Machine-learning estimates, not calculations

compound; symmetry; system; method; remark; result
3C-SiC; -; Al_Si substitution paired with Ge substituting for Si; ML-predicted HSE06; -; binding energy (attraction positive) for Al_Si(-1) + Ge_Si(0) → Al_Si–Ge_Si(-1) -0.07 eV
monoclinic ZrO2; -; In on Zr's site next to W on Zr's site; ML-predicted HSE06; shallow levels aren't counted; transition level above valence band (-1/-2) 5 eV
low quartz (SiO2); -; substitutional zinc on the silicon sublattice paired with the oxygen vacancy; surrogate HSE06; -; pair binding energy for a Fermi level at the valence band's top 1.97 eV
cubic diamond (C); -; nearest-neighbour configuration of F at an interstitial site and the S_C substitutional defect; surrogate HSE06; shallow levels aren't counted; transition level below conduction band (+1/0) 1.92 eV
BeO; P63mc; Sr_Be-V_Be pair with charge -2, wurtzite; surrogate HSE06; -; migration barrier 2.36 eV
bulk 2H-MoS2; -; P on S's site next to interstitial Mn; ML-HSE06; -; binding energy (positive if they attract) (between neutral defects) 2.08 eV
InGaZnO4; P2/m; Hf on In's site next to Mn on Zn's site, an ordered alloy; ML-predicted HSE06; -; binding energy in the neutral charge state 0.07 eV
α-Al2O3; R-3c; nearest-neighbour configuration of substitutional Se on the O site and the Zr-on-Al substitution; ML-HSE06; shallow levels aren't counted; +4/+3 level relative to the VBM 0.06 eV
CaF2; Fm-3m; interstitial Ge atom, q = +4, fluorite-type; surrogate r2SCAN; -; hopping barrier for long-range diffusion 2.45 eV
HfZrO4; Pc; Ge on Hf's site next to P on Zr's site, an ordered alloy; surrogate HSE06; -; binding energy of the complex formed via Ge_Hf(-2) + P_Zr(-1) → Ge_Hf–P_Zr(-3) 0.36 eV
wurtzite AlN; -; Mn_Al substitution beside hafnium in place of one aluminum atom; ML-estimated HSE06; shallow levels aren't counted; thermodynamic 0/-1 level above the valence band 5.14 eV
bulk 2H-WSe2; -; La_W substitution beside As at a W site; ML-HSE06; shallow levels aren't counted; 0/-1 transition level relative to the CBM (downward) 0.92 eV
alpha-SnO; P4/nmm; N replacing an O atom next to Ti in place of one Sn atom; ML-predicted HSE06; -; binding energy associated with N_O(-1) + Ti_Sn(0) → N_O–Ti_Sn(-1) -0.02 eV
HfO2; Pca21; P_Hf-V_O complex; ML-HSE06; shallow levels aren't counted; -1/-3 transition level relative to the CBM (downward) 1.09 eV
In2O3; Ia-3; Sb interstitial in charge state +1, bixbyite; surrogate r2SCAN; -; migration barrier 1.22 eV
diamond-cubic Ge; -; complex of Te at a Ge site and a Ge vacancy; ML-predicted HSE06; shallow levels aren't counted; charge transition level (0/-1) below the conduction band minimum 0.52 eV
zinc-blende SiGe; -; P_Ge-Sr_Ge pair, an ordered alloy; surrogate HSE06; -; fixed-charge binding energy for P_Ge(+1) + Sr_Ge(-2) → P_Ge–Sr_Ge(-1) 0.87 eV
WC-type TaN; -; Sc_Ta–V_Ta pair; ML-r2SCAN; -; migration energy 3.69 eV
wurtzite GaN; P63mc; Ga atom at an interstitial site next to interstitial Li; estimated HSE06; -; binding energy for Ga_i(+3) + Li_i(+1) → Ga_i–Li_i(+4) -1.02 eV
rock-salt MgO; -; first-neighbour pair formed by the Al-on-Mg substitution and one Ti atom in place of a host Mg atom; estimated HSE06; shallow levels aren't counted; transition level for +2/+1 relative to the VBM 4.51 eV
rutile SnO2; P42/mnm; C replacing a Sn atom paired with a Ta_Sn substitution; ML-estimated HSE06; -; binding energy (attraction positive) for C_Sn(0) + Ta_Sn(+1) → C_Sn–Ta_Sn(+1) 0.51 eV
Si-I; -; complex of hafnium at a silicon site and a phosphorus atom occupying a silicon site; estimated HSE06; -; binding energy of the +1 complex 0.38 eV
rutile GeO2; P42/mnm; V_O vacancy beside Li on the Ge site; ML-estimated HSE06; shallow levels aren't counted; +2/+1 charge-state transition energy above the VBM 0.3 eV
TiSi2; -; S_Ti–V_Ti pair, C54; ML-estimated r2SCAN; -; migration barrier 3.83 eV
hexagonal La2O3; -; In atom occupying a La site next to Y substituting for La; estimated HSE06; shallow levels aren't counted; thermodynamic 0/-2 level above the valence band 4.67 eV
zinc-blende CdTe; -; 1NN complex of As at a site normally held by Te with the N interstitial; estimated HSE06; shallow levels aren't counted; +2/+1 level, VBM-referenced 0 eV
zinc-blende InP; -; tellurium substituting for phosphorus paired with interstitial nickel; surrogate HSE06; shallow levels aren't counted; transition level above valence band (+2/+1) 0.01 eV
wurtzite ZnO; -; Ge_Zn-Zn_i complex; ML-HSE06; -; binding energy (positive if they attract) (between neutral defects) 1.02 eV
zinc-blende ZnSe; -; As_Se bound to a nearest-neighbour Se vacancy, q = +1; ML-estimated r2SCAN; -; activation energy for migration 1.72 eV
hafnon, HfSiO4; -; Y_int with charge +1; ML-r2SCAN; -; migration barrier 0.29 eV
bulk 2H-WS2; -; extra, interstitial N atom beside Mg at a W site; estimated HSE06; shallow levels aren't counted; transition level above valence band (+1/0) 0.05 eV
beta-Ga2O3; C2/m; Cl_O substitutional defect adjacent to the Ba_Ga substitutional defect; ML-predicted HSE06; -; defect-pair binding energy for Ba_Ga(0) + Cl_O(+1) → Ba_Ga–Cl_O(+1) 0.42 eV